monoclinic CuP$_{2}$ (P2$_{1}$/c, No. 14), (1 0 0) surface plane, from the bulk band edges
functional: ML-DFT-r2SCAN
E$_{vac}$ − E$_{VBM}$: 4.14 eV

orthorhombic CsSeCN (Pnma, No. 62), (0 0 1) surface plane, from the bulk band edges
functional: ML-r2SCAN+rVV10
E$_{vac}$ − E$_{VBM}$: 5.41 eV